Surrogate-model predictions

Compound & Functional & Remark & Result \\
\hline
Pm-3m RuAl(110) on P63/mmc Er(0001) & ML-r²SCAN+rVV10 & - & ideal work of separation (W$_{sep}$) 3.8 J/m^2 \\
Zn(0001) on C(0001) (graphite structure) & ML-r²SCAN+rVV10 & this method failed its lab check & separation work 0.3 J/m^2 \\
Hf$_{2}$S(10$\bar{1}$0) deposited on CrI$_{3}$(0001) & ML-r²SCAN+rVV10 & this method failed a lab check: work of separation & ideal work of separation (W$_{sep}$) 0.7 J/m^2 \\
Pd(110) deposited on YB$_{4}$(100) & ML-r²SCAN+rVV10 & - & ideal work of separation (W$_{sep}$) 4 J/m^2 \\
LiGa(110) deposited on BaNb$_{7}$O$_{9}$(001) & ML-r²SCAN+rVV10 & - & ideal work of separation (W$_{sep}$) 1.2 J/m^2 \\
Fd-3m LiZn(111) on Pm-3m ScAl3(111) & ML-r²SCAN+rVV10 & - & ideal work of separation (W$_{sep}$) 1.5 J/m^2 \\
BaNb$_{4}$O$_{6}$(001) deposited on CdO(100) & ML-r²SCAN+rVV10 & this method failed a lab check: work of separation & ideal work of separation (W$_{sep}$) 1.5 J/m^2 \\
NiAl(110) deposited on InBO$_{3}$(10$\bar{1}$1) & ML-r²SCAN+rVV10 & this method failed a lab check: work of separation & ideal work of separation (W$_{sep}$) 1.3 J/m^2 \\
Fe$_{3}$Al(110) deposited on Mo$_{2}$B(001) & ML-r²SCAN+rVV10 & - & ideal work of separation (W$_{sep}$) 4.8 J/m^2 \\
ZrH$_{2}$(101) deposited on CuAlS$_{2}$(110) & ML-r²SCAN+rVV10 & this method failed a lab check: work of separation & ideal work of separation (W$_{sep}$) 1.1 J/m^2 \\
Pd$_{2}$B(110) deposited on NbO(100) & ML-r²SCAN+rVV10 & - & ideal work of separation (W$_{sep}$) 3.1 J/m^2 \\
Na(110) deposited on CoSi$_{2}$(110) & ML-r²SCAN+rVV10 & - & ideal work of separation (W$_{sep}$) 1.6 J/m^2 \\
Pd$_{3}$S(110) deposited on NbB(001) & ML-r²SCAN+rVV10 & - & ideal work of separation (W$_{sep}$) 4.2 J/m^2 \\
V$_{3}$Sb(111) deposited on BAs(111)B & ML-r²SCAN+rVV10 & this method failed a lab check: work of separation & ideal work of separation (W$_{sep}$) 3.6 J/m^2 \\
P4/mmm SrNb4O6(001) on I4/mmm ZrAl3(001) & ML-r²SCAN+rVV10 & - & ideal work of separation (W$_{sep}$) 1.9 J/m^2 \\
Ti$_{5}$Si$_{3}$(10$\bar{1}$0) deposited on Ti(0001) & ML-r²SCAN+rVV10 & - & ideal work of separation (W$_{sep}$) 4.4 J/m^2 \\
Fm-3m YPo(100) on P63/m PrBr3(11-20) & ML-r²SCAN+rVV10 & this method failed a lab check: work of separation & ideal work of separation (W$_{sep}$) 0.5 J/m^2 \\
Y$_{2}$C$_{3}$(110) deposited on CaS(100) & ML-r²SCAN+rVV10 & this method failed a lab check: work of separation & ideal work of separation (W$_{sep}$) 1 J/m^2 \\
P42/mnm RuO2(110) on P42/mnm CoGa3(001) & ML-r²SCAN+rVV10 & - & ideal work of separation (W$_{sep}$) 2.3 J/m^2 \\
TiGe$_{2}$(010) deposited on BiTaO$_{4}$(010) & ML-r²SCAN+rVV10 & this method failed a lab check: work of separation & ideal work of separation (W$_{sep}$) 0.6 J/m^2 \\
Ir(111) on LiYF4(112) (scheelite structure) & ML-r²SCAN+rVV10 & this method failed a lab check: a work of adhesion's change between two substrates & separation work 0.5 J/m^2 \\
I4/mmm TiH2(101) on Fm-3m TiC(100) & ML-r²SCAN+rVV10 & - & ideal work of separation (W$_{sep}$) 2.2 J/m^2 \\
TlF(100) deposited on NaNO$_{3}$(10$\bar{1}$4) & ML-r²SCAN+rVV10 & - & ideal work of separation (W$_{sep}$) 0.2 J/m^2 \\
SrTl(100) deposited on Nb$_{3}$B$_{4}$(001) & ML-r²SCAN+rVV10 & - & ideal work of separation (W$_{sep}$) 2.5 J/m^2 \\